Estimated by a model fitted to DFT

Task: estimate the ML-estimated r2SCAN+rVV10 result for F-43m NiMnSb(100) on Pm-3m Ti3AlC(111).
Answer: work of separation 3.6 J/m²